- orthorhombic Ba₆Ag₅Ga (No. 71): ML-r2SCAN interband ε_2 at 0.5 eV 51
- tetragonal Ca₂GeAs₂ (No. 127): ML-r²SCAN+rVV10 estimated band gap with SOC 0.0 eV
- hexagonal Zr₆CoGe₂ (No. 189): ML-r2SCAN wavelength of the dip in reflectivity 462 nm
- ZrNaSiAu (P4/nmm): ML-r2SCAN solar absorptance at zero transmittance 49 %
- trigonal DyH₂I (No. 164): ML-r²SCAN+rVV10 m_n* parallel to the (001) plane 0.7 m_0
- AgAlSiS4 (I-4): ML-r2SCAN magnetic moment per atom 0.00 μB/atom
- orthorhombic La₃SnAs (No. 63): ML-r²SCAN+rVV10 characteristic Debye temperature Θ 215 K
- monoclinic CaPuBr₄ (No. 12): ML-r²SCAN+rVV10 lowest plasma frequency ω_p 0.1 eV
- tetragonal YScGa (No. 139): ML-r2SCAN interband ε_2 at 1.5 eV 25
- orthorhombic CoVO₄ (No. 63): ML-r²SCAN+U gap to the next-higher conduction band in the same spin channel 0.1 eV
- tetragonal CaZr₂InGe (No. 129): ML-r2SCAN reflectivity (550 nm) 49 %
- rhombohedral BaPd₆Ga₁₂ (No. 166): ML-r2SCAN maximum plasma frequency 2.9 eV
- cubic Ti₂TaZr (No. 216): ML-r2SCAN longitudinal speed of sound 4.5 km s⁻¹
- LiBa3Os2O9 (P63/mmc): ML-r2SCAN largest atomic magnetic moment 0.7 μB
- EuZnOS (P4/nmm): ML-r2SCAN current spin polarisation P 85 %
- Ba5Ag2Bi (I4/mcm): ML-r2SCAN ħω_p (intraband, unscreened) 1.6 eV
- orthorhombic Y₃Zn₁₄In₂Cu₁₄ (No. 57): ML-r2SCAN worst-axis resistivity scaling figure of merit ρ_0 × λ 26 ×10⁻¹⁶ Ω m²
- tetragonal Mg₄CoTe₅ (No. 82): ML-r²SCAN+rVV10 shifted to the HSE06 gap optical birefringence at 589 nm 0.010
- trigonal Mg₅Fe₃Co₂Te₂₀ (No. 147): ML-r²SCAN+rVV10 interconnect figure of merit ρλ 75 ×10⁻¹⁶ Ω m²
- NaInS2 (R-3m): ML-r²SCAN, of the electrons alone, at long wavelengths refractive index 2.3
- TiTeSe2O8 (Aem2): ML-r²SCAN+rVV10 shifted to the HSE06 gap optical anisotropy Δn in the long-wavelength limit 0.17
- Y3Zn2Rh2 (Pbcn): ML-r2SCAN elastic modulus 84 GPa
- orthorhombic CuCo₃O₈ (No. 36): ML-r²SCAN+U maximum sphere-projected spin moment 0.9 μB
- cubic Yb₂Pd₂O₇ (No. 227), for T = 300 K: ML-r2SCAN heat-capacity-weighted relative anharmonic linewidth (% of phonon frequency) 1.4